crystal, method, remark, density [g/cm³]
As0.58Se0.34In0.08 glass, ML-r²SCAN+rVV10, a learned potential made the glass, 4.82